{"compound": "hexagonal Mg3FeAl9Ge5", "space_group": "#189", "method": "ML-r2SCAN", "Debye temperature of the mean phonon frequency [K]": 388}